Machine-learning estimates, not calculations

| compound | theory | remark | work of separation [J m⁻²] |
|---|---|---|---|
| TiSi(110) on an YAg(100) substrate | ML-estimated r2SCAN+rVV10 | - | 2.87 |
| P-3m1 Ho2O2Se(01-11) on Pnma CuSbS2(100) | ML-estimated r2SCAN+rVV10 | - | 0.73 |
| trigonal La$_2$O$_3$(0001) on a hexagonal ZnS(0001)A [4H polytype] substrate | ML-estimated r2SCAN+rVV10 | - | 0.4 |
| AlP(110) on a BaTe$_3$(100) substrate | ML-estimated r2SCAN+rVV10 | - | 0.43 |
| BaAg$_5$(11$\bar{2}$1) on an YCu$_5$(10$\bar{1}$0) substrate | ML-estimated r2SCAN+rVV10 | - | 1.87 |
| ZrGe$_2$(010) on a Cu$_3$TaSe$_4$(110) substrate | ML-estimated r2SCAN+rVV10 | this method failed a lab check: work of separation | 1.01 |
| RhTe(10$\bar{1}$0) on a LaScO$_3$(100) substrate | ML-estimated r2SCAN+rVV10 | this method failed a lab check: work of separation | 0.67 |
| CuAl$_2$(211) on a V$_2$AlC(0001) substrate | ML-estimated r2SCAN+rVV10 | - | 4.09 |
| Nb$_4$N$_5$(100) on an Ac$_2$O$_3$(0001) substrate | ML-estimated r2SCAN+rVV10 | this method failed a lab check: work of separation | 2.16 |
| Cu$_3$Ge(100) on a Cu$_3$Al(100) substrate | ML-estimated r2SCAN+rVV10 | - | 3.08 |
| LiAlSi(110) on a GaAs(100) substrate | ML-estimated r2SCAN+rVV10 | - | 1.16 |
| Mo$_2$GaC(0001) on a Ti$_2$AlN(0001) substrate | ML-estimated r2SCAN+rVV10 | - | 6.38 |
| Li(110) deposited on CaMoO$_4$(001) | ML-estimated r2SCAN+rVV10 | this method failed a lab check: a work of adhesion's change between two substrates | 1.21 |
| Fm-3m Ag(111) on Pm-3m NbIr3(100) | ML-estimated r2SCAN+rVV10 | - | 3.36 |
| CoSi(100) on a ScB$_{12}$(110) substrate | ML-estimated r2SCAN+rVV10 | - | 3.47 |
| Pm-3m ScRh3(100) on Pmc21 AlInN2(110) [wurtzite (10-10)] | ML-estimated r2SCAN+rVV10 | this method failed a lab check: work of separation | 2.83 |
| Bi(0001) on Ta2Si(112) (CuAl2 structure) | ML-estimated r2SCAN+rVV10 | this method has passed no lab check, and failed one on pairs that react | 1.34 |
| ZrRu(100) on a Pd$_3$S(111) substrate | ML-estimated r2SCAN+rVV10 | - | 4.75 |
| Al$_3$Sc(111) deposited on PbWO$_4$(101) | ML-estimated r2SCAN+rVV10 | this method failed a lab check: a work of adhesion's change between two substrates | 0.74 |
| Fddd Sc2S3(001) on P4/nmm LaCuOSe(101) | ML-estimated r2SCAN+rVV10 | - | 0.86 |
| P63/mmc Tl(0001) on P63mc CdS(10-10) | ML-estimated r2SCAN+rVV10 | this method failed a lab check: work of separation | 0.54 |
| Ti$_3$AlN(100) on a monoclinic Ga$_2$O$_3$(100) substrate | ML-estimated r2SCAN+rVV10 | this method failed a lab check: work of separation | 2.54 |
| K(110) deposited on TiO2-terminated BaTiO$_3$(001) | ML-estimated r2SCAN+rVV10 | this method failed a lab check: a work of adhesion's change between two substrates | 1.3 |
| MgIn$_2$S$_4$(100) on a SrO$_2$(001) substrate | ML-estimated r2SCAN+rVV10 | - | 0.32 |